1. amorphous In₂₂.₄Bi₁₇.₆O₆₀: ML-r2SCAN (remark: a learned potential made the glass) ε(0) 20.8